Compound & Space group & Theory & Formation energy [eV/atom] \\
\hline
rhombohedral CuPd$_2$Sc$_2$ & R-3m, No. 166 & ML-r²SCAN & -0.6 \\
tetragonal AlGa$_4$AgTi$_2$ & P4/mmm, No. 123 & ML-r²SCAN & -0.3 \\